Properties predicted by machine learning for real and hypothetical materials (not simulated directly)

Calculations on Pd interstitial migration in cubic RbPd₃ (space group Pm3̄m) (path: the easiest) with ML-r2SCAN on a learned potential's paths yield a barrier height for migration of 0.58 eV.
With ML-r2SCAN, we obtain for a-Si₀.₅₄Mg₀.₄₆O₁.₅₄ (remark: a learned potential made the glass) a formation energy per atom of -2.92 eV per atom.
Calculations on Y5Sc5Si6 (space group Amm2) with ML-r2SCAN yield an elastic shear modulus of 62 GPa.
Calculations on a C(O) center in monoclinic Mg₂HfO₄ (space group C2/m) with ML-r2SCAN with HSE06 band edges (remark: further charges may be stable) yield an acceptor level (0/-) above Ev of 3.19 eV.
Calculations on an orthorhombic La₈Ir₂₄B₁₅Al(111) slab (space group Cmm2) with ML-r2SCAN yield a surface energy γ of 2.01 J/m^2.
With ML-r2SCAN, we obtain for Nb₅Si₃ on an AlSb(001) substrate a specific interface energy γi of 1.33 J/m^2.
With ML-r2SCAN+rVV10 with HSE06 band edges, we obtain for ML MoSe₂/TiN(110) (remark: this method failed a lab check) an electron barrier height of 0.42 eV.
Calculations on crystalline FeZr/Al₂O₃ with ML-r2SCAN (remark: a learned potential made the glass) yield a rigid work of separation of 3.56 J/m^2.